Rough figures, taken from calculations and perturbed at random.

Approximate DFT-r2SCAN puts the unrelaxed work of separation for crystalline Nb3Al deposited on amorphous HfO2, with 4.5 interfacial O atoms per nm² (remark: a learned potential made the glass) at 3.5 J/m².
We report the approximate r²SCAN+rVV10 unrelaxed work of separation W_sep for the 1L phosphorene/WSi2(110) interface as about 1.43 J/m².
Within the approximate DFT-r2SCAN approximation, the unrelaxed work of separation for largely disordered BaZr on amorphous ZrO2 with 7 O/nm² between them (remark: a learned potential made the glass) takes the value about 3.35 J/m².
The table lists the approximate DFT-r2SCAN unrelaxed work of separation for largely disordered Sr3Ir deposited on amorphous Al2O3, with 2 interfacial O atoms per nm² (remark: a learned potential made the glass) as about 2.9 J/m².
The short answer is that the approximate r²SCAN+rVV10 unrelaxed work of separation W_sep for the 1L h-BN/Ta(100) interface is about 0.97 J/m².
For the 1L phosphorene/IrTe2 interface, the approximate r²SCAN+rVV10 unrelaxed work of separation W_sep is about 0.27 J/m².
Using approximate r²SCAN+rVV10, we find that the unrelaxed work of separation W_sep for the 1L MoSSe (S side down)/W(111) interface (remark: the sheet didn't stay whole) is about 2.6 J/m².
